Properties predicted by machine learning for possibly hypothetical materials (not first-principles results).

Calculations on P-3m1 CaMg2Sb2(0001) covered by Cmcm CaSO4(010) with ML-r2SCAN+rVV10 with HSE06 band edges yield a valence offset (film less substrate) of -5.5 eV.
With ML-r2SCAN+U, we obtain for trigonal Na3CoSi3O9 (space group P3) an electron effective mass of 30 electron masses.
Calculations on CuAu(101) bonded to IrSi(011) with ML-r2SCAN+rVV10 (remark: this method failed a lab check) yield a work of separation of 2.6 J/m².
With ML-r2SCAN+rVV10, we obtain for La2AlSb4 (space group P-4m2) a plasma frequency of 4.1 eV.
With an ML model of a learned potential, we obtain for amorphous As70Al30 oxynitride with 28% N a density of 3.8 g/cm³.
Calculations on rhombohedral Co3V2O8 (space group R-3m) with ML-r2SCAN+U and HSE06 yield an electronic permittivity of 4.8.
With ML-HSE, we obtain for tetragonal K2(GaH4)Br (space group I41/a) a predicted band gap of 5.7 eV.
With ML-r2SCAN+rVV10, we obtain for bilayer NbRuTe4 (remark: this method failed a lab check) a work of separation of 0.37 J/m².
With ML-r2SCAN+rVV10, we obtain for amorphous Si59Mg41 oxynitride with 60% N (remark: a learned potential made the glass) a formation energy of -1.8 eV/atom.
Calculations on orthorhombic Ba3P4 (space group Fdd2) (300 K) with ML-r2SCAN+rVV10 yield an isotopically pure lattice thermal conductivity of 1.6 W/(m K).
Calculations on rhombohedral Zr2FePdSb2 (space group R3m) with ML-r²SCAN yield a formation energy of -0.7 eV per atom.
With ML-r²SCAN, we obtain for amorphous Co74B7Nb19 (remark: a learned potential made the glass) a density of 8.7 g/cm³.
With ML-r2SCAN+rVV10, we obtain for ML ZrNCl in contact with RhTe2 a unrelaxed work of separation of 0.2 J/m².
With an ML model of a dielectric-dependent hybrid + spin-orbit coupling, we obtain for the β-Al1.5In0.25Ga0.25O3/β-AlGaO3 heterojunction on β-Al0.25Ga1.75O3(001) (remark: this method failed a lab check) an electron barrier from the first layer into the second of 0.0 eV.
With ML-r²SCAN, we obtain for a (210) slab of cubic Os2TaAl (space group Fm-3m) a work function of 4.4 eV.
Calculations on tetragonal Cu3Pd2Pt (space group I4/mmm) with ML-r²SCAN yield a phonon-limited resistivity at 300 K of 3.8 μΩ cm.
With ML-r2SCAN+rVV10, we obtain for a-Hf-Zr-Ba-O (cation ratio Hf:Zr:Ba = 51:41:8) (remark: a learned potential made the glass) a density of 7.4 g/cm³.
Calculations on BaNaNb4Fe3O6 (space group C2/c) with ML-r²SCAN yield a shear modulus of 80 GPa.
With ML-r²SCAN, we obtain for the (110) surface of As2O5 (space group Pnma) a surface energy of 0.5 J/m².
Calculations on a (116) slab of tetragonal Li3Ga3Te2S4 (space group I-42d) (from the bulk band edges) with ML-r²SCAN yield an ionization energy of 6.1 eV.
Calculations on one potassium and one cadmium atom with their lattice sites swapped in monoclinic K3BiCd2O6 (space group C2/m) (charge: 0) with ML-r²SCAN yield an energy to exchange two nearby atoms of 1.3 eV.
Calculations on PbY/a-Al2O3 with ML-r²SCAN (remark: a learned potential made the glass; this method failed a lab check) yield an effective work function of 3.4 eV.
Calculations on Cmc21 Ag2GeS3(100) covered by F-43m NiMnSb(111) with ML-r2SCAN+rVV10 with HSE06 band edges (remark: this method failed a lab check) yield an electron barrier of 0.6 eV.
Calculations on monoclinic BaV6Pd8W6 (space group C2/m) with ML-r²SCAN yield a plasma frequency of 2.4 eV.